The following values are all machine-learning estimates of the named functional's results, rather than calculations or measurements. Some random noise has been added.

For Hf on Ge's site next to Te on Ge's site in diamond-cubic Ge (Fd-3m), we find the ML-estimated HSE06 binding energy (positive if they attract) (between neutral defects) to be about 1.6 eV.
ML-estimated HSE06 | Fe on Si's site next to interstitial H in diamond cubic Si (Fd-3m) | E_bind (positive = bound) for neutral defects | about 2.4 eV
The ML-estimated HSE06 data give the pair binding energy (isolated defects minus complex) for neutral defects for Feᵢ-Cr_Si in zinc-blende GeSi (an ordered alloy) as about 2.53 eV.
The ML-estimated HSE06 total cluster binding energy for the vacancy-centred In4V cluster in diamond-cubic germanium (remark: all defects neutral) is 4.3 eV.
For a system consisting of the Fe–Be complex (Fe_{Ge}–Be_{Si}) in zinc-blende SiGe (long-range-ordered alloy), the ML-estimated HSE06 binding energy (positive if they attract) (between neutral defects) is 0.2 eV.
Note that the ML-estimated HSE06 binding energy Eb (neutral pair from neutral constituents, energy cost of separating the pair) for Ba on Ge's site next to interstitial N in zinc-blende SiGe (F-43m, an ordered alloy) is about 2.53 eV.
Going by ML-estimated HSE06, the interstitial binding energy (relative to the existing neutral cluster and a distant neutral interstitial, positive if bound) for an extra Mo atom between lattice sites bound to a dopant-vacancy complex of composition S2V in Ge should be about 2.1 eV.
